Properties predicted by machine learning for known or invented materials (not simulated directly)

- K8Cu3Ge2Sb3Se3 (#35), Sb-on-Cu antisite (SbCu): ML-r2SCAN with HSE06 band edges (remark: further charges may be stable) (0/−) thermodynamic transition level above the valence band edge 1.19 eV
- SrZnAsF (#129), Li replacing Sr (LiSr): ML-r2SCAN with HSE06 band edges (remark: further charges may be stable) (0/−) thermodynamic transition level above the valence band edge 0.03 eV
- Zn2As2O7 (C2/c), Mo on As's site: ML-DD-RSH-CAM (remark: further charges may be stable) (0/−) thermodynamic transition level above the valence band edge 5.55 eV
- LiSr4CeCd4As7 (#194), native As interstitial (As_i): ML-r2SCAN with HSE06 band edges (remark: further charges may be stable) (0/−) thermodynamic transition level above the valence band edge 0.50 eV